Estimates, from a fitted model

Table. ML-estimated lattice parameter a [Å].
intermetallic SrRh3 (R-3m, no. 166): 5.323
Nb4NiSe0.32S7.68 (P63/mmc): 5.991
LiHgN (lithium mercury nitride) (F-43m, no. 216): 5.734
FeGe6Cd2N6 (P-3, no. 147): 6.81
Ca5V3O12Br (P6_3/m, no. 176): 9.76
Mn2Ge (manganese germanide) (P6_3/mmc, no. 194): 5.134
CaEu2PdO5 (calcium europium palladium oxide) (P4/mbm, no. 127): 6.98
Sc1.2Gd0.8O3 (Ia-3): 11.36
Rh3Sb (rhodium antimonide) (Pm-3n, no. 223): 4.783
Hg2S3 (mercury sulfide) (I4_1md, no. 109): 7.16
Mn3Pb2Se2 (R-3m): 4.554
Ti3AgS2 (titanium silver sulfide) (P4_132, no. 213): 6.101
Co3Ta2Si3O12 (Ia-3d): 9.42
intermetallic YMgSn2 (I-42m, no. 121): 6.016
CaC2Se2(OF)6 (R-3, no. 148): 7.65
Y3Ga4Ni4 (I-43m): 7.57
Al3Sc0.67Hf0.33 (Pm-3m): 4.135
LaPIrO (P4/nmm, no. 129): 4.056
LiNi0.4Al0.1Co0.45Sr0.05O2 (R-3m, no. 166): 3.091
intermetallic Mg6Cr7Ni16 (Fm-3m, no. 225): 7.00
AlEr3FeS7 (P63): 9.66
Sr0.75Ba0.25FeGaO4 (P6_3, no. 173): 6.147
K2NaHoF6 (Fm-3m): 8.69
Sr0.129Zn0.0811Cd0.4599Pb0.33F2 (Fm-3m, no. 225): 6.230
EuCoPO (P4/nmm, no. 129): 3.846
AlPd5 (R32): 4.346
VLi13Sn3Te16 (vanadium lithium tin telluride) (P-43n, no. 218): 8.91
BaLiF4 (barium lithium fluoride) (I4/mcm, no. 140): 6.075
LiBa2CoO2 (lithium barium cobalt oxide) (P4_2/mnm, no. 136): 6.45
GaSe3N (Pm-3m, no. 221): 7.67
Dy2Rh7O3 (dysprosium rhodium oxide) (P6/mmm, no. 191): 4.979
TcBr0.8I3.2O (P6_3/m, no. 176): 9.49